Surrogate-model predictions

{"compound": "Cd(0001)/Bi2O2Se(112) interface", "method": "estimated r2SCAN+rVV10", "remark": "this method failed a lab check: work of separation", "interfacial work of separation [J/m²]": 0.7}
{"compound": "P63/mmc CrSb(0001) on P-3m1 BaMg2Sb2(0001)", "method": "estimated r2SCAN+rVV10", "remark": "this method failed a lab check: work of separation", "interfacial work of separation [J/m²]": 1.2}